Values estimated by a neural network for possibly hypothetical materials.

ML-r2SCAN+U gives Co1 H1 O5 P1 Zn1 (#2) a max. atomic moment of 2.60 Bohr magnetons.
ML-r2SCAN+U gives Ca24Co5BiO36 (P-3) a max. atomic moment of 1.26 Bohr magnetons.
ML-r²SCAN gives Mn4 Nb2 Pd7 Pt3 (#139) a max. atomic moment of 4.1 Bohr magnetons.
ML-r²SCAN gives Ge1 Ir2 O6 (#193) a max. atomic moment of 0.321 Bohr magnetons.